Q: What does ML-r²SCAN with hybrid band edges give for the a-Sm0.6Ca0.4O1.3/GaN heterojunction (remark: a learned potential made the glass; this method failed a lab check; 4f levels left out)?
A: The conduction-edge offset (insulator minus the semiconductor) is 1.20 eV.

Q: What does ML-r2SCAN give for YIn3 on c-BN(001)?
A: The interfacial energy γ is 3.46 J/m².